{"formula": "Fe2Be4LiH13", "sg": "P63/mmc", "xc": "ML-r2SCAN", "electron effective mass [m_e]": 1.37}
{"formula": "Pb4Hg3SrI16", "sg": "C2/m", "xc": "ML-r2SCAN+rVV10", "electron effective mass [m_e]": 0.57}
{"formula": "IrTiGe", "sg": "F-43m", "case": "neutral Ir-site vacancy (V(Ir)), Ir-rich", "xc": "ML-r2SCAN", "formation energy [eV]": 1.90}
{"formula": "Zn2NaKO3", "sg": "P42/mnm", "case": "(310) surface plane", "xc": "ML-r2SCAN+rVV10", "ionization potential [eV]": 3.80}